Estimates, from a fitted model

Columns: ML-estimated polycrystalline shear modulus [GPa]; ML-estimated mean atomic volume [Å³]; ML-estimated formation enthalpy [eV/atom]; ML-estimated Debye temperature [K]
MgZr2Ga 43.9 20.5 -0.38 314
Ag2S0.85Se0.15 11.8 19.32 -0.12 150
Al0.8Co6.32W0.22Mo0.66 95 11.62 -0.08 469
SrFe2As1.41N0.59 44.4 17.27 -0.62 297
Cs4Si23 47.6 21.3 -0.08 410
Mn2N2O 56 10.95 -0.71 471
W0.97Ta0.03 161 15.85 -0.03 383
Ni4Sb10.21Sn1.79 40.5 22.8 -0.20 236